Surrogate-model predictions

Calculations on the copper–iron complex (Cu_Zr–Fe_i) in O4SiZr (space group I4_1/amd) with ML-HSE (remark: shallow levels aren't counted) yield an Ec − ε(-1/0) of 3.53 eV.